Crystal & Space group & Case & Functional & Remark & Result \\
\hline
Mo$_5$Si$_3$(110) (I4/mcm) on a Ge$_2$As$_2$Te$_5$(0001) (P-3m1) substrate & - & - & ML-r2SCAN+rVV10 with HSE06 band edges & this method failed a lab check & Schottky barrier to the conduction band 0.1 eV \\
monoclinic VCo$_6$Te$_{10}$ & #8 & - & ML-r2SCAN+rVV10 & - & B$_0$ 64 GPa \\
trigonal Ba$_2$CePtO$_6$ & #156 & - & ML-r2SCAN+U & - & m$_h$* 3.0 m₀ \\
monoclinic Nb$_3$MoN$_6$ (0 1 1) & #11 & - & ML-r²SCAN & - & surface energy γ 1.5 J m-2 \\
orthorhombic HgZnP$_4$ (1 0 0) & #33 & - & ML-r²SCAN & - & ionisation energy 5.1 eV \\
triclinic VMn$_2$As (0 0 1) & #2 & - & ML-r²SCAN & - & vacuum work function 4.1 eV \\
argyrodite-type Cu$_7$PS$_6$ & #198 & - & ML-G0W0 with spin-orbit coupling & - & predicted bandgap energy 1.7 eV \\
hexagonal InN & #186 & indium on the nitrogen site ($\mathrm{In_{N}}$) & ML-HSE & further charges may be stable & E(-/0) - E$_{VBM}$ 1.1 eV \\
MoP(10-11) (P-6m2) on a BaMg$_2$P$_2$(10-11) (P-3m1) substrate & - & - & ML-r2SCAN+rVV10 with HSE06 band edges & this method failed a lab check & Schottky barrier to the conduction band 0.3 eV \\
trigonal ZrMn$_2$C$_3$ & #164 & - & ML-r²SCAN & - & plasma energy ħω_p (r2SCAN) 2.7 eV \\
enargite-type Cu$_3$PSe$_4$ & - & nickel atom occupying a copper lattice site ($\mathrm{Ni_{Cu}}$), defect formation energy minimized over growth conditions & ML-r2SCAN with HSE06 band edges & further charges may be stable & energy of defect formation with the Fermi level at the gap centre 0.7 eV \\
CsUH2Cl8 & P-1 & - & ML-r2SCAN and r2SCAN+rVV10 & - & low-frequency dielectric constant 5.4 \\